a-Ge₃₄As₃₃Te₈Se₂₅ | ML-DFT-HSE06 (remark: a learned potential made the glass) | estimated energy gap excluding band tails: 1.59 eV
amorphous 63.9SrO·30.6La₂O₃·5.4Ta₂O₅ | ML-DFT-HSE06 (remark: a learned potential made the glass) | estimated Eg including tail states: 4.33 eV
amorphous Si84Mg16 oxynitride with 18% N | ML-DFT-HSE06 (remark: a learned potential made the glass) | estimated Eg including tail states: 4.79 eV
amorphous 40.7Al₂O₃·28.8La₂O₃·15.3SrO·15.3SiO₂ | ML-DFT-HSE06 (remark: a learned potential made the glass) | estimated Eg including tail states: 5.25 eV
amorphous As32Ge18Ga14Se30Te6 | ML-DFT-HSE06 (remark: a learned potential made the glass) | estimated energy gap excluding band tails: 1.80 eV
amorphous 90.7SiO₂·6.6Al₂O₃·2.7La₂O₃ | ML-DFT-r2SCAN (remark: a learned potential made the glass) | estimated Eg including tail states: 4.62 eV
a-Si₁₅Se₇₉S₆ | ML-DFT-HSE06 (remark: a learned potential made the glass) | estimated energy gap excluding band tails: 2.50 eV
amorphous Si79Al21 oxynitride with 40% N | ML-DFT-HSE06 (remark: a learned potential made the glass) | estimated Eg including tail states: 4.64 eV